## SrZrₓTi₁₋ₓO₃ (x = 0.5)/CaZrO₃ heterojunction on SrTiO₃(001)
an ML model of a dielectric-dependent hybrid + spin-orbit coupling results
remark: this method failed a lab check
VBM of the first layer relative to the second layer: 0.2 eV

## PbSnO3/LaGa0.5Y0.5O3 on SrSnO3(001)
an ML model of a dielectric-dependent hybrid + spin-orbit coupling results
remark: this method failed a lab check
VBM of the first layer relative to the second layer: 0.7 eV

## NaSbO₃/SrₓCa₁₋ₓHfO₃ (x = 0.5) heterojunction on Ba₀.₅Pb₀.₅TiO₃(001)
an ML model of a dielectric-dependent hybrid + spin-orbit coupling results
remark: this method failed a lab check
VBM of the first layer relative to the second layer: -0.3 eV

## K0.5Ag0.5Nb0.75Sb0.25O3/Sr0.5Pb0.5HfO3 on SrSnO3(001)
an ML model of a dielectric-dependent hybrid + spin-orbit coupling results
remark: this method failed a lab check
VBM of the first layer relative to the second layer: -0.8 eV

## Sr₀.₅Pb₀.₅Zr₀.₂₅Sn₀.₇₅O₃/SrₓPb₁₋ₓSnO₃ (x = 0.5) heterojunction on Sr₀.₅Pb₀.₅SnO₃(001)
an ML model of a dielectric-dependent hybrid + spin-orbit coupling results
remark: this method failed a lab check
VBM of the first layer relative to the second layer: 0.1 eV

## KNbO₃/LaGaₓSc₁₋ₓO₃ (x = 0.5) heterojunction on LaAl₀.₅In₀.₅O₃(001)
an ML model of a dielectric-dependent hybrid + spin-orbit coupling results
remark: this method failed a lab check
VBM of the first layer relative to the second layer: 0.1 eV

## β-In0.25Ga1.75O3/β-AlIn0.5Ga0.5O3 on β-In2O3(010)
an ML model of a dielectric-dependent hybrid + spin-orbit coupling results
remark: this method failed a lab check
VBM of the first layer relative to the second layer: 0.1 eV

## PbHfₓTi₁₋ₓO₃ (x = 0.25)/CaTiₓGe₁₋ₓO₃ (x = 0.75) heterojunction on SrHf₀.₅Sn₀.₅O₃(001)
an ML model of a dielectric-dependent hybrid + spin-orbit coupling results
remark: this method failed a lab check
VBM of the first layer relative to the second layer: 0.9 eV

## KNbO₃/PbHfO₃ heterojunction on SrTiO₃(001)
an ML model of a dielectric-dependent hybrid + spin-orbit coupling results
remark: this method failed a lab check
VBM of the first layer relative to the second layer: -0.9 eV

## CaSnO3/KNb0.5Sb0.5O3 on LSAT(001)
an ML model of a dielectric-dependent hybrid + spin-orbit coupling results
remark: this method failed a lab check
VBM of the first layer relative to the second layer: -0.2 eV

## β-Al₁.₂₅In₀.₂₅Ga₀.₅O₃/β-(InₓGa₁₋ₓ)₂O₃ (x = 0.125) heterojunction on β-Al₀.₂₅Ga₁.₇₅O₃(010)
an ML model of a dielectric-dependent hybrid + spin-orbit coupling results
remark: this method failed a lab check
VBM of the first layer relative to the second layer: -0.1 eV

## LaAlO₃/KTaₓNb₁₋ₓO₃ (x = 0.5) heterojunction on LSAT(001)
an ML model of a dielectric-dependent hybrid + spin-orbit coupling results
remark: this method failed a lab check
VBM of the first layer relative to the second layer: 0.1 eV

## SrZrₓTi₁₋ₓO₃ (x = 0.5)/CaGeO₃ heterojunction on BaSn₀.₂₅Ge₀.₇₅O₃(001)
an ML model of a dielectric-dependent hybrid + spin-orbit coupling results
remark: this method failed a lab check
VBM of the first layer relative to the second layer: -0.1 eV

## Ba0.5Sr0.5Hf0.25Ge0.75O3/Y0.5Bi0.5Al0.25Sc0.75O3 on K0.5Na0.5Nb0.5Sb0.5O3(001)
an ML model of a dielectric-dependent hybrid + spin-orbit coupling results
remark: this method failed a lab check
VBM of the first layer relative to the second layer: -1.2 eV

## YScO₃/Ba₀.₅Sr₀.₅Zr₀.₂₅Ti₀.₇₅O₃ heterojunction on AgTa₀.₇₅Nb₀.₂₅O₃(001)
an ML model of a dielectric-dependent hybrid + spin-orbit coupling results
remark: this method failed a lab check
VBM of the first layer relative to the second layer: -0.1 eV

## La₀.₅Y₀.₅Al₀.₅Sc₀.₅O₃/CaHfO₃ heterojunction on La₀.₅Y₀.₅Al₀.₅Sc₀.₅O₃(001)
an ML model of a dielectric-dependent hybrid + spin-orbit coupling results
remark: this method failed a lab check
VBM of the first layer relative to the second layer: 0.4 eV